Surrogate-model predictions for materials that may not exist (not first-principles results)

| compound | functional | remark | Young's modulus (Y) [GPa] |
|---|---|---|---|
| melt-quenched amorphous Si-Na-Ba-O (cation ratio Si:Na:Ba = 59:22:19) | ML-r²SCAN+rVV10 | a learned potential made the glass | 52.1 |
| melt-quenched amorphous Ta-Al-Zr-Si-O (cation ratio Ta:Al:Zr:Si = 48:35:13:4) | ML-r²SCAN+rVV10 | a learned potential made the glass | 108 |